compound & space group & system & theory & remark & change of the net moment by a vacancy [μB] \\
\hline
CrAl5 & C2/m & neutral vacant Al site & ML-r2SCAN & - & 0.04 \\
VFeRuAu & F-43m & neutral vacant Fe site & ML-r2SCAN & - & -2.53 \\
Tb3YN4 & Cmmm & neutral N vacancy & ML-r2SCAN & 4f moments left out & 0.03 \\
RuC & Fm-3m & neutral C vacancy & ML-r2SCAN & - & 0.00 \\